Estimates from a network trained on simulations

| compound | symmetry | theory | spin-orbit-induced spin splitting in the conduction band [meV] |
|---|---|---|---|
| ordered AgIn0.5Al0.5Se1.5Te0.5 | P1 | ML-r2SCAN + SOC | 0 |
| Au3Na2InAt6 | C2/m | ML-r2SCAN + SOC | 0 |
| Ba2YLaTe5 | Cmc2_1 | ML-r2SCAN + SOC | 0 |
| BaAl2S4 | I422 | ML-r2SCAN + SOC | 0 |
| C18H24CuN6O10 | P-1 | ML-r2SCAN + SOC | 0 |
| Mg3LaInW2O12 | R3m | ML-r2SCAN + SOC | 23 |
| Ca5In2Sb6 | Pbam | ML-r2SCAN + SOC | 0 |
| AgTi2(AsO4)3 | R-3c | ML-r2SCAN + SOC | 0 |
| Zn4B2O7 | C2 | ML-r2SCAN + SOC | 0 |
| HgTi2O5 | P-1 | ML-r2SCAN + SOC | 0 |
| Se6H2O2N2F2 | P-1 | ML-r2SCAN + SOC | 0 |
| Tl5YSe4 | C2/m | ML-r2SCAN + SOC | 0 |
| GaTeI | Pmn2_1 | ML-r2SCAN + SOC | 20 |
| YAcO2(O2) | Cm | ML-r2SCAN + SOC | 4 |
| C16H13BrO4 | P-1 | ML-r2SCAN + SOC | 0 |
| Hf3Au4Sn4 | I-42m | ML-r2SCAN + SOC | 7 |
| Li6IBr5 | C2/m | ML-r2SCAN + SOC | 0 |
| Na4Gd3Ag2Br15 | Pnma | ML-r2SCAN + SOC | 0 |
| B16H15Se3 | P-1 | ML-r2SCAN + SOC | 0 |
| GaAl2Sb3 | Cc | ML-r2SCAN + SOC | 4 |
| C12H28Ag2MgN12O22 | P-1 | ML-r2SCAN + SOC | 0 |
| RaY2Si3O10 | P-1 | ML-r2SCAN + SOC | 0 |
| Ba2SnTe2S2 | P2_1/m | ML-r2SCAN + SOC | 0 |
| Rb2PdTeS | Imm2 | ML-r2SCAN + SOC | 21 |
| Na2TeO2F4 | C2/m | ML-r2SCAN + SOC | 0 |
| ThZrO4 | I4_1/a | ML-r2SCAN + SOC | 0 |
| Ca4ZrSb4 | P-1 | ML-r2SCAN + SOC | 0 |
| C14H22Zn2Br6O12 | C2/m | ML-r2SCAN + SOC | 0 |
| TeO3 | Amm2 | ML-r2SCAN + SOC | 0 |
| cubic AlF3 | - | ML-r2SCAN + SOC | 0 |
| CsInH3 | I4/mmm | ML-r2SCAN + SOC | 0 |
| ordered K0.5Rb0.5InH4 | I-4 | ML-r2SCAN + SOC | 0 |